Machine-learning estimates, not calculations

At the surrogate r²SCAN+rVV10 level, Au2O3 (010) (Fdd2) covered by KBrO3 (11-20) (R3m) shows an ideal work of separation of 1.18 J/m².
At the surrogate r²SCAN+rVV10 level, P4/mmm MnIr(112) on P63/mmc K3Sb(0001) (remark: this method failed a lab check: work of separation) shows an ideal work of separation of 1.27 J/m².
At the surrogate r²SCAN+rVV10 level, Pm-3n Nb3Te(110) on P21/c Sr2B2O5(001) (remark: this method failed a lab check: work of separation) shows an ideal work of separation of 1.55 J/m².
At the surrogate r²SCAN+rVV10 level, the Pt (111)/InTaO4 (010) interface (remark: this method failed a lab check: a work of adhesion's change between two substrates) shows an ideal work of separation of 1.31 J/m².
According to surrogate r²SCAN+rVV10, the Nb (110)/SrVO3 (110) interface (remark: this method has passed no lab check, and failed one on pairs that react) has an ideal work of separation of 2.57 J/m².
According to surrogate r²SCAN+rVV10, La(001) on HfSi2(111) (C49 structure) (remark: this method has passed no lab check, and failed one on pairs that react) has an ideal work of separation of 2.91 J/m².
According to surrogate r²SCAN+rVV10, the Ni (001)/Sn-terminated CaSnO3 (010) interface (remark: this method failed a lab check: a work of adhesion's change between two substrates) has an ideal work of separation of 2.36 J/m².
According to surrogate r²SCAN+rVV10, Sb2Te (0001) (P-3m1) covered by Co (111) (Fm-3m) has an ideal work of separation of 1.68 J/m².